Machine-learning estimates, not calculations

compound, functional, remark, work of separation [J/m²]
Pa-3 PtAs2(110) on P21/m TiS3(001), ML-r2SCAN+rVV10, -, 0.48
HoRh(110) (Pm-3m)/TaSe3(001) (P2_1/m) stack, ML-r2SCAN+rVV10, -, 2.14
Ti3SiC2(0001) (P6_3/mmc)/In6WO12(0001) (R-3) stack, ML-r2SCAN+rVV10, this method failed a lab check: work of separation, 3.78
Ce(001) on a B-terminated TaB2(0001) substrate, ML-r2SCAN+rVV10, "this method has passed no lab check, and failed one on pairs that react", 4.31
NbGa3(112) (I4/mmm)/Ru4Si3(001) (Pnma) stack, ML-r2SCAN+rVV10, -, 3.47
P63/mmc AgCoO2(0001) on Pbcn MgNb2O6(100), ML-r2SCAN+rVV10, -, 1.6
PdSi(111) (Pnma)/Co(10-10) (P6_3/mmc) stack, ML-r2SCAN+rVV10, -, 4
R-3m Sb(0001) on P42/nmc ZrO2(101), ML-r2SCAN+rVV10, this method failed a lab check: work of separation, 0.37
Fm-3m Ag(100) on P43212 ZnP2(001), ML-r2SCAN+rVV10, this method failed a lab check: work of separation, 1.15
Pd7Se2(100) (P2_1/c)/AlB2(0001) (P6/mmm) stack, ML-r2SCAN+rVV10, -, 3.95
Pm-3m Ca3SnO(100) on P63/mmc BaNiO3(11-20), ML-r2SCAN+rVV10, -, 1.68
Y2C(0001) (R-3m)/CdSe(10-10) (P6_3mc) stack, ML-r2SCAN+rVV10, this method failed a lab check: work of separation, 1.79
Fm-3m Ag(111) on R-3m Ge4As2Te7(0001), ML-r2SCAN+rVV10, this method failed a lab check: work of separation, 0.8
Pm-3m TiTc(100) on Cmcm ZrSi(010), ML-r2SCAN+rVV10, -, 4.61
CuAu(101) on a TiO2-terminated SrTiO3(001) substrate, ML-r2SCAN+rVV10, this method failed a lab check: a work of adhesion's change between two substrates, 1.09
HfSi2(010) (Cmcm)/TiH2(101) (I4/mmm) stack, ML-r2SCAN+rVV10, -, 2.66